Properties predicted by machine learning for materials that may not exist (not first-principles results).

crystal & space group & system & theory & remark & result \\
\hline
Al$_{0.51}$Te$_{0.49}$O$_{1.745}$ glass & - & - & ML-r2SCAN+rVV10 & a learned potential made the glass & formation energy per atom -2.07 eV/atom \\
Ag3LaN2 & P-3m1 & - & ML-r2SCAN & - & K$_0$ 99 GPa \\
interface between Al(111) and SiO$_2$(111) (α-cristobalite structure) & - & - & ML-r2SCAN+rVV10 with HSE06 band edges & - & n-type SBH 4.07 eV \\
ScCuBa$_2$O$_4$ & P4/mmm, no. 123 & - & ML-r2SCAN+rVV10 & - & K$_0$ 102 GPa \\
Ar(111) grown on NaBiO$_3$(0001) & - & - & ML-r2SCAN+rVV10 with HSE06 band edges & - & ΔE$_v$ (Ar relative to NaBiO$_3$) -4.02 eV \\
SrCl2 & Pnma & - & ML-r2SCAN & - & isotopically pure average lattice thermal conductivity at 300 K (r2SCAN, BTE) 1.21 W/m-K \\
ZnCdSe2 & Pna21 & - & ML-r2SCAN and r2SCAN+rVV10 & - & static dielectric constant 9.5 \\
film of V$_4$As$_3$ on GaN(0001) & - & - & ML-r2SCAN with HSE06 band edges & this method failed a lab check & n-type SBH 0.76 eV \\
SiC(110) (F-43m) grown on MoSe$_2$(0001) & - & - & ML-r2SCAN+rVV10 with HSE06 band edges & - & ΔE$_v$ (SiC relative to MoSe$_2$) -1.05 eV \\
Rh$_3$Hf$_3$Te$_4$ & I-43d, no. 220 & - & ML-r2SCAN, quasi-harmonic to first order & - & r²SCAN orientation-averaged coefficient of linear thermal expansion at 300 K 13.0 ×10⁻⁶ K⁻¹ \\
Cu$_4$La$_3$Ge$_2$ & C2/m, no. 12 & - & ML-r2SCAN & - & G 33.3 GPa \\
Cr$_5$PaC$_2$N$_2$ & Cmm2, no. 35 & - & ML-r2SCAN & - & G 128 GPa \\
Pb$_3$SrSe$_4$ & I4/mmm, no. 139 & - & ML-r2SCAN+rVV10 & - & hole effective mass 0.177 m₀ \\
film of HfAl$_3$ on GaN(10-10) & - & - & ML-r2SCAN & - & interface energy 0.60 J/m2 \\
CrAgLi$_4$I$_8$ & Cmmm, no. 65 & - & ML-r2SCAN+U & - & hole effective mass 0.95 m₀ \\
crystalline WTaN2 on amorphous ZrO2 & - & - & ML-r2SCAN & a learned potential made the glass & work per unit area to separate the interface without relaxation 1.37 J/m2 \\
a-SiO$_2$/a-HfO$_2$ (Ce oxide layer, 3.6×10¹⁴ cations cm⁻²) & - & - & ML-r2SCAN & a learned potential made the glass; this method failed a lab check; the HfO2 is largely crystalline & V$_t$ shift -0.486 V \\
neodymium aluminate (NdAlO$_3$) & Pnma, no. 62 & - & ML-r2SCAN+U and HSE06 & - & clamped-ion dielectric permittivity ε(∞) 4.00 \\
Al$_2$ScLaO$_6$ & Cmc2$_1$, no. 36 & (112) slab & ML-r2SCAN & - & E$_{surf}$ 1.40 J/m2 \\
amorphous Ga20Sn4In11Se65 & - & - & ML-r2SCAN with HSE06's shift & a learned potential made the glass; this method failed a lab check & estimated optical band gap (Tauc) 1.31 eV \\
Mg(0001)/1L ZrS$_3$ junction & - & - & ML-r2SCAN+rVV10 & - & energy per unit area to separate the interface into unrelaxed slabs 2.63 J/m2 \\
Pr2CoO4 & I4/mmm & - & ML-r2SCAN+U & - & electron band mass 0.57 m₀ \\
SnNa$_3$Ge$_2$P$_3$ & Cm, no. 8 & oxygen replacing phosphorus (O$_\text{P}$) & ML-HSE06 & further charges may be stable & (+/0) thermodynamic transition level above the valence band edge 0.72 eV \\
Zr$_{23}$O$_4$N$_{28}$ & C2/m, no. 12 & - & ML-r2SCAN & - & hole effective mass 1.76 m₀ \\
non-crystalline W$_{0.81}$Ta$_{0.1}$C$_{0.09}$ & - & - & ML-r2SCAN & a learned potential made the glass & formation energy per atom 0.32 eV/atom \\
In$_{0.3125}$Ga$_{0.6875}$As$_{0.125}$P$_{0.875}$/GaAs heterojunction (substrate: GaAs(001)) & - & - & ML-HSE06 + SOC & this method failed a lab check & ΔE$_v$ (In$_{0.3125}$Ga$_{0.6875}$As$_{0.125}$P$_{0.875}$ relative to GaAs) -0.35 eV \\
Ga4AsN3 & P-43m & N on As's site, in the growth that favours it most & ML-r2SCAN with HSE06 band edges & further charges may be stable & defect formation energy at mid-gap 1.05 eV \\
SrCl$_2$(111) grown on MgAl$_2$Se$_4$(0001) & - & - & ML-r2SCAN+rVV10 with HSE06 band edges & - & ΔE$_v$ (SrCl$_2$ relative to MgAl$_2$Se$_4$) -2.59 eV \\
HoRh3B & Pm-3m & - & ML-r2SCAN & - & ω$_p$ 3.57 eV \\
ZnLa$_2$BaO$_5$ & I4/mcm, no. 140 & - & ML-HSE06 & - & clamped-ion dielectric permittivity ε(∞) 4.17 \\
GaMg$_2$AgSe$_4$ & I-42m, no. 121 & nitrogen replacing selenium (N$_\text{Se}$), defect formation energy minimized over growth conditions & ML-r2SCAN+rVV10 with HSE06 band edges & further charges may be stable & defect formation energy at mid-gap 2.66 eV \\
Nb$_3$Zr$_4$AuNa$_{12}$Te$_8$O$_{48}$ & P1, no. 1 & - & ML-r2SCANh & - & heat of formation -1.97 eV/atom \\